Formula  Symmetry  System  Theory  Remark  Result
CrB2  R-3m  B vacancy diffusion, path: the easiest  ML-r²SCAN on a learned potential's paths  -  migration barrier 0.92 eV
ZrSe3  P2_1/m  Br replacing Se, in the growth environment that most promotes this defect  ML-r²SCAN+rVV10 with HSE06 band edges  further charges may be stable  formation energy with Fermi level in mid gap 0.61 eV
non-crystalline Si21.2Mg5.7Al4.6Nb3.9O64.7  -  -  ML-r2SCAN  a learned potential made the glass  static dielectric constant 6.19
Sr12TiPt5O18  P-1  (001)-oriented surface  ML-r2SCAN  -  ionization energy 2.17 eV
Ti2TaO2N  C2/m  neutral vacancy on the O sublattice, in the oxygen-rich limit  ML-r2SCAN  -  formation energy 5.31 eV
NaPrNbBiO6  P2  -  ML-HSE06  -  electronic permittivity 4.29
Bi3AuO6  Pmc2_1  -  ML-r²SCAN+rVV10  -  electron effective mass 0.88 electron masses
Cu(100)–SnO monolayer interface  -  -  ML-r²SCAN+rVV10  -  unrelaxed work of separation 1.24 J/m²